Output of a DFT surrogate for known or invented materials (not simulated directly).

amorphous SiO2/HfO2 with an oxide layer of 50% In and 50% Na | ML-r²SCAN (remark: a learned potential made the glass; this method failed a lab check; the HfO2 is largely crystalline) | ΔVth -0.976 V
a-SiO2/a-HfO2 heterostructure with a ternary oxide interlayer of 50 cation% Ba and 50 cation% V at a cation sheet density of 3.6×10¹⁴ cm⁻² | ML-r²SCAN (remark: a learned potential made the glass; this method failed a lab check; the HfO2 is largely crystalline) | ΔVth -0.775 V
amorphous SiO2/HfO2 with an oxide layer of 50% C and 50% Te | ML-r²SCAN (remark: a learned potential made the glass; this method failed a lab check; the HfO2 is largely crystalline) | ΔVth -0.916 V
a-SiO2/a-HfO2 (oxide layer: 50% C + 50% Dy) | ML-r²SCAN (remark: a learned potential made the glass; this method failed a lab check; the HfO2 is largely crystalline) | ΔVth -0.403 V
a-SiO2/a-HfO2 (oxide layer: 75% Zr + 25% Gd) | ML-r²SCAN (remark: a learned potential made the glass; this method failed a lab check; the HfO2 is largely crystalline) | ΔVth -0.167 V
a-SiO2/a-HfO2 (oxide layer: 50% In + 50% P) | ML-r²SCAN (remark: a learned potential made the glass; this method failed a lab check; the HfO2 is largely crystalline) | ΔVth -0.257 V
a-SiO2/a-HfO2 (oxide layer: 50% Be + 50% Te) | ML-r²SCAN (remark: a learned potential made the glass; this method failed a lab check; the HfO2 is largely crystalline) | ΔVth -0.420 V
a-SiO2/a-HfO2 (oxide layer: 50% B + 50% In) | ML-r²SCAN (remark: a learned potential made the glass; this method failed a lab check; the HfO2 is largely crystalline) | ΔVth -0.122 V